Machine-learning estimates, not calculations

compound & space group & system & method & result \\
\hline
alpha-quartz GeO2 & P3121 & Be on Ge's site next to Zr on Ge's site & ML-HSE06 & binding energy of the complex (positive means attraction) for (Be$_\text{Ge}$–Zr$_\text{Ge}$)$^{-2}$ from Be$_\text{Ge}^{-2}$ + Zr$_\text{Ge}^{0}$ 0.26 eV \\
CuAu-I ordered In$_{0.5}$Ga$_{0.5}$As & - & pair made of an indium-on-gallium antisite and a tantalum dopant on an indium site, an ordered alloy & estimated HSE06 & binding energy of the complex (positive means attraction) for (In$_\text{Ga}$–Ta$_\text{In}$)$^{0}$ from In$_\text{Ga}^{0}$ + Ta$_\text{In}^{0}$ 0.12 eV \\
zinc-blende GaAs & F-43m & Ta on Ga's site next to Te on As's site & ML-estimated HSE06 & binding energy of the complex (positive means attraction) for neutral pair from neutral constituents 0.31 eV \\
monoclinic ZrO$_2$ & - & pair made of a germanium dopant on a zirconium site and interstitial vanadium & surrogate HSE06 & binding energy of the complex (positive means attraction) for (Ge$_\text{Zr}$–vanadium$_\text{i}$)$^{0}$ from Ge$_\text{Zr}^{-1}$ + vanadium$_\text{i}^{+1}$ 1.58 eV \\